Rough figures, taken from calculations and perturbed at random

* 4H-SiC, extra, interstitial O atom beside a C_Si substitution: approximate HSE06 (remark: C_Si–O_i can rearrange into a lower defect) binding energy in the neutral charge state 0.77 eV
* 2H-AlN, substitutional B on the Al site directly beside a single C atom replacing N: approximate HSE06 defect-pair binding energy for B_Al(+1) + C_N(+1) → B_Al–C_N(+2) 1.5 eV
* β-Ga2O3, nitrogen substituting for oxygen next to sulfur replacing an oxygen atom: approximate HSE06 binding energy (attraction positive) for N_O(+1) + S_O(+2) → N_O–S_O(+3) 1.42 eV
* polar orthorhombic HfO2, silicon replacing a hafnium atom next to zirconium substituting for hafnium: approximate HSE06 E(0/-1) − E_VBM 5.15 eV